Machine-learning estimates, not calculations

Formula, Space group, System, Method, Result
h-BN, P63/mmc, N on B's site next to Ti on B's site, surrogate HSE, binding energy (positive if they attract) (between neutral defects) 1.22 eV
zinc-blende CdTe, F-43m, N on Te's site next to Sn on Cd's site, estimated HSE, binding energy (positive if they attract) (Fermi level at mid-gap) 0.83 eV
hexagonal gallium nitride, -, (Be_i + O_N) complex, ML-HSE, binding energy (positive if they attract) (O_N(+1) + Be_i(+2) → O_N–Be_i(+3)) -1.23 eV
InGaZnO4 (IGZO), P2/m, "(Si_Ga + Mg_In) complex, ordered alloy phase", estimated HSE, binding energy (positive if they attract) (between neutral defects) 2.86 eV
bixbyite In2O3, Ia-3, Be on In's site next to Be on In's site, estimated HSE, binding energy (positive if they attract) (Be_In(0) + Be_In(+1) → Be_In–Be_In(+1)) 1.13 eV
MgO (magnesium oxide), Fm-3m, (Mn_i + O_Mg) complex, estimated HSE, binding energy (positive if they attract) (O_Mg(+2) + Mn_i(+2) → O_Mg–Mn_i(+4)) 0.08 eV
zircon (ZrSiO4), -, (Hf_Si + F_O) complex, estimated HSE, binding energy (positive if they attract) (Fermi level at the valence band's top) 0.18 eV
CuAu-I ordered InGaAs2, P-4m2, "Si on In's site next to Y on Ga's site, an ordered alloy", ML-estimated HSE, binding energy (positive if they attract) (between neutral defects) 0.17 eV
β-gallium oxide, -, vanadium interstitial paired with a vacant Ga site, ML-predicted HSE, binding energy (positive if they attract) (v_Ga(-2) + vanadium_i(+2) → v_Ga–vanadium_i(0)) 4.58 eV
wurtzite AlN, P63mc, O on N's site next to interstitial Co, ML-estimated HSE, binding energy (positive if they attract) (Fermi level at mid-gap) -0.69 eV
monoclinic zirconia, -, (Ti_Zr + Te_O) complex, estimated HSE, binding energy (positive if they attract) (Te_O(+2) + Ti_Zr(0) → Te_O–Ti_Zr(+2)) 1.15 eV
cubic scandium oxide, -, (Va_Sc + Nb_Sc) complex, ML-HSE, binding energy (positive if they attract) (between neutral defects) 5.73 eV
cubic BAs, F-43m, C on As's site next to interstitial N, ML-estimated HSE, binding energy (positive if they attract) (C_As(-1) + N_i(+1) → C_As–N_i(0)) 1.84 eV
zinc blende gallium arsenide, F-43m, (Sc_Ga + P_Ga) complex, ML-HSE, binding energy (positive if they attract) (P_Ga(0) + Sc_Ga(0) → P_Ga–Sc_Ga(0)) 0.22 eV
3C-SiC, F-43m, Hf on Si's site next to interstitial Li, ML-HSE, binding energy (positive if they attract) (Hf_Si(0) + Li_i(+1) → Hf_Si–Li_i(+1)) 0.29 eV
α-quartz silica, -, (Na_i + Cu_i) complex, ML-estimated HSE, binding energy (positive if they attract) (Cu_i(-1) + Na_i(+1) → Cu_i–Na_i(0)) 1.8 eV
zinc blende indium phosphide, -, (Si_P + S_P) complex, estimated HSE, binding energy (positive if they attract) (Fermi level at the conduction band's bottom) 0.26 eV
cubic Y2O3, Ia-3, Cu on Y's site next to Zn on Y's site, ML-HSE, binding energy (positive if they attract) (Fermi level at mid-gap) 0.07 eV
diamond cubic silicon, -, (Co_i + Se_Si) complex, ML-estimated HSE, binding energy (positive if they attract) (Fermi level at the conduction band's bottom) 0.63 eV
HfO2, Pca21, Ta on Hf's site next to W on Hf's site, surrogate HSE, binding energy (positive if they attract) (Ta_Hf(-3) + W_Hf(-4) → Ta_Hf–W_Hf(-7)) -0.73 eV
HfZrO4 (HZO), Pc, "(Ga_Hf + Be_Zr) complex, ordered alloy phase", surrogate HSE, binding energy (positive if they attract) (Be_Zr(+1) + Ga_Hf(0) → Be_Zr–Ga_Hf(+1)) 1.21 eV
theta-Al2O3, C2/m, interstitial C next to interstitial Na, estimated HSE, binding energy (positive if they attract) (C_i(-1) + Na_i(+1) → C_i–Na_i(0)) 1.13 eV
rutile tin dioxide, P42/mnm, (Cl_i + Cl_i) complex, ML-HSE, binding energy (positive if they attract) (Fermi level at the conduction band's bottom) 0.23 eV
beta-Si3N4, P63/m, Sc on Si's site next to Y on Si's site, surrogate HSE, binding energy (positive if they attract) (Sc_Si(-1) + Y_Si(0) → Sc_Si–Y_Si(-1)) 0.18 eV
hafnon (hafnium silicate), -, (Be_Hf + Al_Si) complex, surrogate HSE, binding energy (positive if they attract) (Al_Si(0) + Be_Hf(+1) → Al_Si–Be_Hf(+1)) 1.27 eV
2H-tungsten disulfide, -, (Ta_W + Sc_W) complex, surrogate HSE, binding energy (positive if they attract) (between neutral defects) -0.17 eV
cubic ceria, -, (Li_i + Sr_Ce) complex, ML-HSE, binding energy (positive if they attract) (between neutral defects) 3.14 eV
Cu2O (cuprous oxide), Pn-3m, (Cu_O + Cd_Cu) complex, surrogate HSE, binding energy (positive if they attract) (Cd_Cu(+1) + Cu_O(+2) → Cd_Cu–Cu_O(+3)) 0.24 eV
zinc-blende GaP, F-43m, Ba on Ga's site next to Ge on Ga's site, surrogate HSE, binding energy (positive if they attract) (Fermi level at mid-gap) 0.48 eV
hexagonal lanthanum oxide, -, (Ge_La + B_La) complex, ML-predicted HSE, binding energy (positive if they attract) (Fermi level at the conduction band's bottom) 0.14 eV
sinoite (disilicon dinitride oxide), -, (I_N + C_N) complex, ML-estimated HSE, binding energy (positive if they attract) (Fermi level at mid-gap) 1.83 eV
diamond (carbon), -, (Ni_i + Be_i) complex, estimated HSE, binding energy (positive if they attract) (Be_i(0) + Ni_i(-1) → Be_i–Ni_i(-1)) 1.41 eV